Learned estimates of DFT results for possibly hypothetical materials (not simulated directly)

ML-r2SCAN+rVV10 run on amorphous Ta–Si–O (27.83 at.% Ta, 0.86 at.% Si and 71.31 at.% O) (remark: a learned potential made the glass) finished: density (d) = 7.3 g/cm3
ML-r2SCAN+rVV10 run on amorphous Zn–In–Sn–O (22.4 at.% Zn, 18.9 at.% In, 2.6 at.% Sn and 56 at.% O) (remark: a learned potential made the glass) finished: density (d) = 6.3 g/cm3